Surrogate-model predictions

We ran surrogate r2SCAN+rVV10 on an YPd3(111) [Pm-3m]/MgO(100) [Fm-3m] stack (remark: this method failed a lab check: work of separation) and found that its work of separation is 1.07 J/m².

When an AgInSe2(103) [I-42d]/MgO2H2(0001) [P-3m1] stack is calculated with surrogate r2SCAN+rVV10, the work of separation is 0.23 J/m².

We ran surrogate r2SCAN+rVV10 on a Rh2P(111) [Fm-3m]/Nb2B3(010) [Cmcm] stack and found that its work of separation is 3.96 J/m².

When Ta(110) on TiO2(001) (brookite structure) is calculated with surrogate r2SCAN+rVV10 (remark: this method failed a lab check: a work of adhesion's change between two substrates), the work of separation is 2.64 J/m².